The numbers that follow are not calculations or measurements: all are machine-learned estimates of what the specified method would give. Some random noise has been added.

The ML-estimated HSE06 data give the defect-pair binding energy for the defect formed when a vacancy left by a missing Te atom captures an extra O atom between lattice sites in zinc-blende CdTe (remark: all defects neutral) as 3.4 eV.
Here the pair stabilization energy (energy saved by combining two neutral defects into a neutral complex) for an extra F atom between lattice sites and the S_O substitutional defect on neighbouring sites in rutile TiO2 is given by ML-estimated HSE06 as about 1.9 eV.
Note that the ML-estimated HSE06 pair stabilization energy (energy saved by combining two neutral defects into a neutral complex) for the Ti_i defect and Ag occupying one Si site on neighbouring sites in ZrSiO4 (I41/amd) is 8.8 eV.
The predicted complex binding energy (sum of the two neutral formation energies minus that of the neutral pair) for the first-neighbour pair formed by the Y_W substitutional defect and a single Al interstitial in WS2 (P63/mmc), using ML-estimated HSE06, is about 2.3 eV.
For substitutional In on the Ga site and a single H atom replacing P on neighbouring sites in GaP, the pair binding strength (energy by which the neutral pair lies below its separate neutral constituents) expected from ML-estimated HSE06 is 0.87 eV.
The ML-estimated HSE06 value of the defect-defect binding energy for F occupying one N site and an extra Na atom between lattice sites on neighbouring sites in bulk hexagonal BN (remark: all defects neutral) is 2.8 eV.
For the Br_S substitutional defect next to Si at a site normally held by S in monolayer WS2, we find the ML-estimated HSE06 binding energy (drop in energy from two distant neutral defects to one neutral pair) to be 1.8 eV.
Question: For a complex of Te on the C sublattice and substitutional Cr on the Si site at nearest-neighbour separation in SiC (F-43m), what is the binding energy (energy released when two neutral defects form a neutral pair) in ML-estimated HSE06? Answer: 2.4 eV.
Estimated binding energy (energy released when two neutral defects form a neutral pair) for a defect pair in monolayer WSe2 with one Pd atom adsorbed on the sheet next to an added Mn atom on top of the layer (ML-estimated HSE06): 2.21 eV.
Note that the ML-estimated HSE06 pair binding energy for Cu occupying one Si site with one Sn atom in place of a host Si atom as its nearest neighbour in zircon, ZrSiO4 (remark: all defects neutral) is 0.6 eV.
For the neutral-state binding energy for the 1NN complex of substitutional Si on the Ca site with an interstitial C atom in fluorite CaF2, the ML-estimated HSE06 value is about 4.44 eV.
We consider a defect pair in ZnS with the Pt interstitial next to the Na-on-Zn substitution (remark: all defects neutral), for which the ML-estimated HSE06 pair binding energy is 2.85 eV.
Question: For an interstitial Pt atom and an interstitial Al atom in adjacent positions in the zinc-blende InP lattice, what is the pair binding energy (neutral charge states, negative if unbound) in ML-estimated HSE06? Answer: about 1.1 eV.
The ML-estimated HSE06 data give the neutral binding energy (referenced to the two isolated neutral defects, positive if pairing is favoured) for one Al atom in an interstitial position paired with a single B interstitial at nearest-neighbour distance in Cu2O (Pn-3m) as 1.8 eV.
Based on ML-estimated HSE06, the binding energy (energy released when two neutral defects form a neutral pair) for the first-neighbour pair formed by the Nb_i defect and the Ca-on-Si substitution in α-quartz SiO2 is estimated at about 10.7 eV.
Applied to a complex of one Co atom in an interstitial position and N at an interstitial site at nearest-neighbour separation in GaN, ML-estimated HSE06 gives the binding energy (cost of moving the two defects far apart, all species neutral) as 3.46 eV.
Q: What is the ML-estimated HSE06 defect-defect binding energy for the 1NN complex of an extra Ag atom between lattice sites with substitutional Pt on the Si site in orthorhombic Si2N2O (remark: all defects neutral)? A: 4.8 eV.
